ML-r2SCAN+rVV10 with HSE06 band edges gives P4/nmm SnO(001) on Cm ScAl3N4(010) [wurtzite (11-20)] a ΔE_v (film relative to the substrate) of 1.66 eV.

ML-r2SCAN+rVV10 with HSE06 band edges gives the orthorhombic CaB₂O₄(001)/α-Cr₂O₃(011̄2) heterojunction a ΔE_v (film relative to the substrate) of -1.40 eV.

ML-r2SCAN+rVV10 with HSE06 band edges predicts that the orthorhombic CaNb₂O₄(011)/cubic BaSe(100) heterojunction, fit 2 has a ΔE_v (film relative to the substrate) of 1.83 eV.

ML-r2SCAN+rVV10 with HSE06 band edges gives the chalcopyrite AgAlTe₂(101)/hexagonal CdSe(101̄0) heterojunction, fit 2 a ΔE_v (film relative to the substrate) of 0.54 eV.

ML-r2SCAN+rVV10 with HSE06 band edges predicts that the tetragonal SrWO₄(001)/cubic SrTiO₃(100) heterojunction, fit 3 has a ΔE_v (film relative to the substrate) of -1.63 eV.

ML-r2SCAN+rVV10 with HSE06 band edges gives the tetragonal KN₃(001)/tetragonal CuInSe₂(110) heterojunction a ΔE_v (film relative to the substrate) of -1.95 eV.

ML-r2SCAN+rVV10 with HSE06 band edges predicts that P4/nmm BiOI(001) on P42/nmc HfO2(001) has a ΔE_v (film relative to the substrate) of 1.87 eV.

ML-r2SCAN+rVV10 with HSE06 band edges predicts that the orthorhombic YFeO₃(100)/tetragonal CuGaS₂(101) heterojunction, fit 2 has a ΔE_v (film relative to the substrate) of -1.95 eV.

ML-r2SCAN+rVV10 with HSE06 band edges gives the tetragonal AcOCl(001)/rhombohedral LaCuO₂(011̄2) heterojunction a ΔE_v (film relative to the substrate) of -1.85 eV.

ML-r2SCAN+rVV10 with HSE06 band edges predicts that P43212 ZnP2(001) on P21/c La2SiO5(010) has a ΔE_v (film relative to the substrate) of 2.57 eV.

ML-r2SCAN+rVV10 with HSE06 band edges predicts that the tetragonal SmSF(001)/cubic MgAl₂O₄(100) heterojunction (remark: 4f levels left out) has a ΔE_v (film relative to the substrate) of 1.90 eV.

ML-r2SCAN+rVV10 with HSE06 band edges predicts that the cubic NaCl(110)/α-ThSiO₄(100) heterojunction has a ΔE_v (film relative to the substrate) of -0.15 eV.

ML-r2SCAN+rVV10 with HSE06 band edges predicts that the ferroelectric orthorhombic HfO₂(110)/zircon-type YVO₄(100) heterojunction has a ΔE_v (film relative to the substrate) of 0.66 eV.

ML-r2SCAN+rVV10 with HSE06 band edges gives the cubic Na₂S(111)/cubic Si(110) heterojunction, fit 3 a ΔE_v (film relative to the substrate) of -0.77 eV.

ML-r2SCAN+rVV10 with HSE06 band edges predicts that the cubic Rb₂Se(110)/fluorite CaF₂(110) heterojunction has a ΔE_v (film relative to the substrate) of 4.83 eV.

ML-r2SCAN+rVV10 with HSE06 band edges predicts that the L-Mg₂NF(001)/cubic Si(111) heterojunction has a ΔE_v (film relative to the substrate) of -1.76 eV.